{"compound": "Ba₃Hf/HfO₂", "method": "ML-r²SCAN", "remark": "a learned potential made the glass; this method failed a lab check", "effective work function [eV]": 3.26}
{"compound": "In6 O10", "space_group": "P2₁/c", "system": "temperature: 300", "method": "ML-r²SCAN", "mean lattice thermal conductivity with one isotope of each element at 300 K by the Boltzmann equation in r2SCAN [W/(m K)]": 3.6}
{"compound": "amorphous Hf66Ca24B10 oxide", "method": "ML-r2SCAN with HSE06's shift", "remark": "a learned potential made the glass; this method failed a lab check", "predicted Tauc gap [eV]": 5.63}
{"compound": "As1 Br6 Pt1 Tl1", "space_group": "C2", "method": "ML-r2SCAN+rVV10", "hole mass [m_e]": 1.59}
{"compound": "hexagonal InN (101̄0) covered by tetragonal NbRu (101)", "method": "ML-r2SCAN+rVV10 with HSE06 band edges", "remark": "this method failed a lab check", "electron barrier [eV]": -0.76}
{"compound": "amorphous Ti59Te31Al10 oxide", "method": "ML-r2SCAN with HSE06's shift", "remark": "a learned potential made the glass; this method failed a lab check", "predicted Tauc gap [eV]": 3.75}
{"compound": "Pd2 Si1 Sr2", "space_group": "C2/c", "system": "neutral palladium-site vacancy, Pd-rich", "method": "ML-r²SCAN", "formation energy [eV]": 1.92}
{"compound": "CdSe (cadmium(II) selenide)", "space_group": "P6₃mc", "system": "substitutional lithium on the cadmium site", "method": "ML-HSE06", "remark": "further charges may be stable", "transition level above valence band (0/-1) [eV]": 0.08}
{"compound": "a-As₂₄Ga₃₅Te₄₁", "method": "ML-r2SCAN+rVV10", "remark": "a learned potential made the glass", "formation energy [eV/atom]": -0.20}
{"compound": "tetragonal GeO₂ (110) covered by cubic Li (110)", "method": "ML-r2SCAN+rVV10 with HSE06 band edges", "remark": "this method failed a lab check", "electron barrier [eV]": 0.05}
{"compound": "O20 Si1 Y12", "space_group": "I23", "system": "Y_Si–Si_Y double antisite, charge: 0", "method": "ML-r²SCAN", "energy to exchange two nearby atoms [eV]": 3.30}
{"compound": "Mg2Fe2Rh3", "space_group": "R-3m", "method": "ML-r²SCAN", "plasma frequency [eV]": 4.11}
{"compound": "Y₀.₅Bi₀.₅ScO₃/Ba₀.₅Pb₀.₅Hf₀.₂₅Ge₀.₇₅O₃ interface, strained to KTa₀.₂₅Sb₀.₇₅O₃ (001)", "method": "an ML model of a dielectric-dependent hybrid + SOC", "remark": "this method failed a lab check", "hole barrier from the first layer into the second [eV]": 0.61}
{"compound": "O2 V1 Zr1", "space_group": "P6₃/mmc", "method": "ML-HSE06", "formation energy [eV/atom]": -2.54}
{"compound": "orthorhombic ZrO₂ (210) covered by cubic LaNi₂ (111)", "method": "ML-r2SCAN+rVV10 with HSE06 band edges", "remark": "this method failed a lab check", "electron barrier [eV]": 1.13}
{"compound": "Sn (100) on top of LiCl (001)", "method": "ML-r2SCAN+rVV10", "remark": "this method failed a lab check", "work of separation [J/m²]": 0.25}